ML estimates for known or invented materials.

Compound	Space group	Theory	Electron-phonon resistivity at 300 K [micro-ohm cm]
NbC	Fm-3m	ML-PBEsol + SOC	18.4
GePdSc	P-62m	ML-r2SCAN	53
HfRh31	Pm-3m	ML-r2SCAN	10.7
SiThZn	Pna21	ML-PBEsol + SOC	61
Rh6TiZr5	C2/m	ML-r2SCAN	36.1
SmInSb2	C2221	ML-r2SCAN	36.6
AgLa3Ni5Zn3	P-3m1	ML-r2SCAN	46.2
Ti3VPd	Ima2	ML-r2SCAN	116
cubic Laves phase Cr2Ti	-	ML-r2SCAN	13.3
ordered PtSb0.75As0.25	P-6m2	ML-r2SCAN	25.2
Zr8TeAs7S8	P-6m2	ML-r2SCAN	62
FeMn2N2	I4/mmm	ML-r2SCAN	38.6